ML-r2SCAN+rVV10 predicts that P63/mmc Cd(0001) on P6/mmm LaZn5(0001) (remark: this method failed a lab check) has a work of separation of 1.71 J/m².
ML-r2SCAN gives Ge and Sn on each other's sites in SnGe (I4mm) (charge: 0) an energy to exchange two nearby atoms of -0.03 eV.
ML-r2SCAN+rVV10 gives ZrNCl monolayer on a Fe(100) electrode a unrelaxed work of separation of 0.69 J/m².
ML-r2SCAN+rVV10 gives NiSi(011)/cubic CdS(111)A (remark: this method failed a lab check) a work of separation of 1.35 J/m².
ML-r2SCAN predicts that melt-quenched amorphous Mg0.43Al0.33Si0.15Ta0.09O1.45 (remark: a learned potential made the glass) has a predicted gap with tail states of 4.10 eV.
an ML model of a dielectric-dependent hybrid+SOC gives the junction between La0.5Y0.5InO3 and SrSnO3 grown on SrSnO3(001) (remark: this method failed a lab check) a hole barrier from the first layer into the second of 0.79 eV.
ML-r2SCAN, quasi-harmonic to first order predicts that calcite-type chromium(III) borate has a mean linear thermal expansion at 300 K by r2SCAN of 4.8 10⁻⁶/K.
ML-HSE06 gives Pd6AgAu (C2/m) a predicted band gap of 0.00 eV.
ML-r2SCAN+rVV10 predicts that potassium tetrafluoroaurate(III) (C2/c, no. 15) has a hole mass of 6.2 m_e.
ML-r2SCAN+U gives Ba7Ca2Mn3Cr2O20 (C2/m, no. 12) a predicted band gap of 0.71 eV.
an ML model of the study of adsorption in HSE06+D4 (starting from r2SCAN+rVV10's structures) predicts that the (10-14) facet of Bi3B4Br5 (R3, no. 146) has an adsorption energy of CO by HSE06+D4 of -0.58 eV.
ML-r2SCAN predicts that the P_S–S_P double antisite in Ge2P2S6 (Pc, no. 7) (charge: 0) has an energy to exchange two nearby atoms of 2.91 eV.
ML-r2SCAN predicts that Sc5Ti2Ir3Pt2 (R-3m, no. 166) has a resistivity at 300 K of 21.4 μΩ cm.
ML-r2SCAN predicts that Pt3V on amorphous ZrO2 with 4.5 O/nm² between them (remark: a learned potential made the glass) has a unrelaxed work of separation of 3.03 J/m².
ML-r2SCAN predicts that a neutral Ti vacancy in TiV2Ru (Immm, no. 71) (Ti-rich limit) has a defect formation energy of 4.00 eV.
ML-HSE06+SOC gives Al0.25Ga0.75Sb/In0.5Ga0.5As0.4375Sb0.5625 on GaSb(001) (remark: this method failed a lab check) an electron barrier from the first layer into the second of -0.69 eV.